Estimated by a model fitted to DFT

Im-3m Li(111) on Im-3m Ta(100) by ML-predicted r²SCAN+rVV10 → W_sep 1.97 J/m²
Immm CsS(010) covered by P-3m1 MgAl2C2(0001) by ML-predicted r²SCAN+rVV10 → W_sep 0.49 J/m²